ML estimates for materials that may not exist (not calculations):

ML-r2SCAN run on orthorhombic Mg₄Yb₆O₁₃ (space group Iba2, No. 45) finished: maximum longitudinal piezoelectric voltage coefficient = 17 mV m/N
ML-r2SCAN+rVV10 and r2SCAN run on orthorhombic MgSrTe₂ (space group Amm2, No. 38) finished: maximum longitudinal piezoelectric voltage coefficient = 126 mV m/N
ML-r2SCAN+rVV10 and r2SCAN run on hexagonal ordered InSe₀.₇₅Te₀.₂₅ (space group P6₃mc, No. 186) finished: maximum longitudinal piezoelectric voltage coefficient = 5 mV m/N
ML-r2SCAN+U and HSE06 run on cubic Mn₃As₇O₁₃I (space group F-43c, No. 219) finished: maximum longitudinal piezoelectric voltage coefficient = 71 mV m/N
ML-r2SCAN+U and HSE06 run on triclinic MnBe₄NiPbSO₁₁ (space group P1, No. 1) finished: maximum longitudinal piezoelectric voltage coefficient = 50 mV m/N
ML-r2SCAN run on orthorhombic ordered Sr₁.₅Ca₀.₅Sc₂O₅ (space group Ima2, No. 46) finished: maximum longitudinal piezoelectric voltage coefficient = 30 mV m/N
ML-r2SCAN and PBEsol+U run on monoclinic MgZn₂Fe₂S₅ (space group Pm, No. 6) finished: maximum longitudinal piezoelectric voltage coefficient = 37 mV m/N
ML-r2SCAN+U and HSE06 run on monoclinic LiFeNb₂O₇ (space group P2₁, No. 4) finished: maximum longitudinal piezoelectric voltage coefficient = 39 mV m/N
ML-r2SCAN+U and HSE06 run on triclinic CuBa₂TeO₆ (space group P1, No. 1) finished: maximum longitudinal piezoelectric voltage coefficient = 84 mV m/N
ML-r2SCAN+rVV10 and r2SCAN run on K2S5 (space group Cc) finished: maximum longitudinal piezoelectric voltage coefficient = 203 mV m/N
ML-r2SCAN run on Li2Mg2AlGaO6 (space group Pmc21) finished: maximum longitudinal piezoelectric voltage coefficient = 57 mV m/N
ML-r2SCAN run on monoclinic Al₂HgTe₂Se₂O₄ (space group Cc, No. 9) finished: maximum longitudinal piezoelectric voltage coefficient = 175 mV m/N